Estimated by a model fitted to DFT

Crystal; Space group; System; Functional; Remark; Result
cubic Sc2O3; -; nearest-neighbor pair of a Co_i interstitial and substitutional nitrogen on the oxygen sublattice; surrogate HSE06; shallow levels aren't counted; transition level above valence band (+7/+6) 0.26 eV
wurtzite BeO; -; C_O-Cu_Be complex; ML-predicted HSE06; -; energy released by the reaction C_O(0) + Cu_Be(0) → C_O–Cu_Be(0) 1.86 eV
BAs; F-43m; +2 state of Be on interstitial sites, zinc-blende; surrogate r2SCAN; -; migration barrier 1.09 eV
θ-Al2O3; -; nearest-neighbor pair of In on the Al site and a Br atom occupying an O site; estimated HSE06; -; binding energy evaluated at mid-gap 0.14 eV
Hf0.5Zr0.5O2 in hafnia's polar orthorhombic form, with Hf and Zr in alternate (001) planes; -; aluminum substituting for zirconium next to copper at a zirconium site; ML-predicted HSE06; -; E_B (neutral) 1.28 eV
3C-SiC; -; diffusing Co interstitials with charge +1; ML-predicted HSE06; -; hopping barrier for long-range diffusion 2.51 eV
C; Fd-3m; W at a site normally held by C in the first coordination shell of Be occupying one C site; ML-estimated HSE06; -; pair binding energy at total charge -1 3.54 eV
WSe2; P63/mmc; interstitial Pt diffusion, bulk 2H, charge 0; ML-r2SCAN; -; migration barrier 1.25 eV
wurtzite GaN; -; Fe_Ga substitution next to substitutional tantalum on the gallium sublattice; ML-HSE06; -; binding energy with the Fermi level at mid-gap 0.11 eV
zinc-blende InP; -; Se interstitial [+2]; ML-predicted r2SCAN; -; migration barrier 1.28 eV
silicon; -; vanadium interstitial neighboring the Cl interstitial; ML-HSE; -; binding energy (positive if they attract) (Cl_i(+1) + vanadium_i(+1) → Cl_i–vanadium_i(+2)) 0.53 eV
zircon, ZrSiO4; -; Se occupying one O site directly beside the C-on-O substitution; ML-HSE06; shallow levels aren't counted; ε(+6/+4) above the valence band maximum 1.67 eV